Predictions of a model fitted to DFT for materials that may not exist:

Crystal, Theory, Interface energy [J/m²]
NbSn2/diamond(001) contact, ML-r²SCAN, 4.30
NiP3/InAlP2(001) contact, ML-r²SCAN, 0.82
Ca2In/AlP(001) contact, ML-r²SCAN, -0.41
CaSi/InGaP2(001) contact, ML-r²SCAN, -0.55
TaPt2/β-Ga2O3(100) contact, ML-r²SCAN, 1.35
ZrC/diamond(001) contact, ML-r²SCAN, 4.44
RhO2/GaP(110) contact, ML-r²SCAN, -3.49
Pd3Pb on AlN(000-1), ML-r²SCAN, 1.96
ZrW2 on GaN(000-1), ML-r²SCAN, -0.77
Hf on SiGe(001), ML-r²SCAN, -0.95
V5Si3/BeTe(001) contact, ML-r²SCAN, 1.85
Ta2Si/CdTe(110) contact, ML-r²SCAN, 1.50
AgZn/O-terminated diamond(001) contact, ML-r²SCAN, -1.95
Ag3In/InAlAs2(001) contact, ML-r²SCAN, 0.65
Hf5Ga3/ZnO(000-1) contact, ML-r²SCAN, -4.20
La2Sn5/AlGaN2(000-1) contact, ML-r²SCAN, 1.21
Zr3Au/α-Ga2O3(11-20) contact, ML-r²SCAN, -4.92
VSi2/GaN(000-1) contact, ML-r²SCAN, 1.86
Rh3Se8/GaP(001) contact, ML-r²SCAN, 0.62
"Co2Si on Si(110), with segregated Zr", ML-r²SCAN, 0.14
TaIr/GaSb(110) contact, ML-r²SCAN, 1.01
TiGa3 on BP(001), ML-r²SCAN, 1.37
ScPd/AlAs(110) contact, ML-r²SCAN, 0.23
GdSi/AlGaN2(0001) contact, ML-r²SCAN, 0.58